Task: estimate the ML-r²SCAN result for Pb8PtO8 in I4132, no. 214 (remark: without LO-TO splitting).
Answer: top optical phonon 554 cm⁻¹

Task: estimate the ML-r²SCAN result for SrGaHfN3 in Pmc21, no. 26.
Answer: shear modulus 72 GPa

Task: estimate the ML-HSE06 on a learned potential's paths result for Mg migration by the vacancy mechanism in Mg16CdHg3Te15Se5 in P21/c (charge: 2, path: the easiest).
Answer: migration barrier 0.8 eV

Q: What does ML-r²SCAN give for a-SiO2/(Sr,Ta)O_x/a-HfO2 (Sr:Ta = 50:50 in the interlayer) (remark: a learned potential made the glass; this method failed a lab check; the HfO2 is largely crystalline)?
A: The threshold shift is -0.64 V.

Q: What does ML-r²SCAN give for YScSi2O7 in P2/c, no. 13?
A: The electronic permittivity by r2SCAN is 3.2.

Task: estimate the ML-r2SCAN+rVV10 with HSE06 band edges result for ML WSSe (Se side down) in contact with Mo(100) (remark: this method failed a lab check).
Answer: electron barrier 0.8 eV

Task: estimate the ML-r2SCAN+D3 result for amorphous Si24W9Te67 (remark: a learned potential made the glass).
Answer: formation energy -0.1 eV/atom

Task: estimate the ML-r2SCAN+rVV10 with HSE06 band edges result for W vacancy in W3MoSe8 in P-6m2 (remark: further charges may be stable).
Answer: transition level above valence band (+1/0) 0.1 eV